Approximate values: calculated results with some random noise added.

Within the approximate r2SCAN approximation, the migration barrier for 3D percolation for migration of the Zr(Co)–Va(Co) pair in CoSi₂ (Fm3̄m, fluorite-type) takes the value about 2.6 eV.
For a system consisting of Ge hopping between interstitial positions in CaF₂ (Fm3̄m, fluorite-type, net charge 0), the approximate r2SCAN migration barrier for 3D percolation is about 0.6 eV.
For the migration barrier for 3D percolation of migration of the Mn(Ta)–Va(Ta) pair in CTa (Fm3̄m, rock-salt) (remark: The lowest form has the vacancy as far from the guest as the definition allows, so they may repel, and be kept together only by the definition), approximate r2SCAN yields about 4.8 eV.
As for Br hopping between interstitial positions in HfO₄Si (I4₁/amd, zircon-type, singly positive), the E_mig along [0 0 1] with approximate r2SCAN comes out at about 0.1 eV.
System: P hopping between interstitial positions in O₂Sn (P4₂/mnm, rutile, triply positive) (remark: At the lowest form or the saddle a carrier is only weakly bound, and spreads over much of the supercell); functional: approximate HSE06; E_mig along [0 0 1]: about 2.3 eV.
We consider migration of the O(N)–Va(N) pair in N₄Si₃ (P6₃/m, β-phase, doubly positive) (remark: At the highest saddle the closed shell isn't the lowest electronic state), for which the approximate r2SCAN E_mig along [0 0 1] is about 4.9 eV.
Evaluating the E_mig along [0 1 0] for migration of the S(O)–Va(O) pair in Ga₂O₃ (C2/m, β-phase, doubly positive) with approximate HSE06 gives 2.23 eV.
Approximate r2SCAN predicts the migration barrier for 3D percolation for B hopping between interstitial positions in W to be about 2.11 eV.
For reference, the approximate r2SCAN migration barrier within the (0 0 1) plane for N migration by the vacancy mechanism in La2O3 (P-3m1, hexagonal, on O's site, paired with a vacancy of O, charge -1) (remark: At the highest saddle the closed shell isn't the lowest electronic state) is 1.80 eV.
Estimated E_mig along [0 0 1] for Na hopping between interstitial positions in O₄SiZr (I4₁/amd, zircon-type, singly positive) (approximate HSE06): about 0.1 eV.
Applied to migration of the Sn(Zn)–Va(Zn) pair in TeZn (net charge 0), approximate r2SCAN gives the migration barrier for 3D percolation as 1.4 eV.
In the approximate HSE06 description of Be hopping between interstitial positions in GaInO₄Zn (P2/m, ordered crystalline, doubly positive), the E_mig along [0 1 0] is 1.34 eV.
System: Br hopping between interstitial positions in GeO₂ (P4₂/mnm, rutile, singly positive); functional: approximate HSE06; E_mig along [0 0 1]: about 0.6 eV.
Density functional theory with approximate r2SCAN puts the migration barrier for 3D percolation for N hopping between interstitial positions in GaSb (singly negative) (remark: r2SCAN's barrier changed by -0.35 eV from the smaller supercell to the larger, so it may not be converged in the cell's size; The final single points moved r2SCAN's barrier by +0.31 eV, so it depends on the k-points, or on which electronic state a run finds) at about 1.0 eV.
Based on approximate HSE06, the migration barrier for 3D percolation for Ge hopping between interstitial positions in O₂Ti (I4₁/amd, anatase, net charge +4) is estimated at 1.60 eV.
